ML-r2SCAN+rVV10 predicts that the (11-20) surface of CdIn4As4S in R3m has an IP of 5.22 eV.

ML-r²SCAN gives a (001) slab of SrLa₂S₂F₄ in I4/mmm, no. 139 an IP of 6.59 eV.